Surrogate-model predictions

Q: What does estimated HSE06 give for Au on Si's site next to interstitial H in 4H-SiC?
A: The binding energy of the -2 complex is 1.74 eV.